Surrogate-model predictions

## Al1 N1, Br_N-Be_Al pair
ML-predicted HSE06 results
binding energy (Be_Al⁻ + Br_N²⁺ -> (Be_Al–Br_N)⁺, energy cost of separating the pair): 2.25 eV

## monoclinic HfO2 in P21/c, B on Hf's site next to P on Hf's site
ML-HSE06 results
binding energy (B_Hf⁻ + P_Hf³⁻ -> (B_Hf–P_Hf)⁴⁻, energy cost of separating the pair): 0.39 eV